These calculated values have been blurred a little, so none is exact

Task: estimate the approximate HSE06 result for a complex of Mg replacing a Hf atom and substitutional Nb on the Hf sublattice in monoclinic HfO2.
Answer: reaction energy gain for Mg_Hf(-2) + Nb_Hf(+1) → Mg_Hf–Nb_Hf(-1) 0.54 eV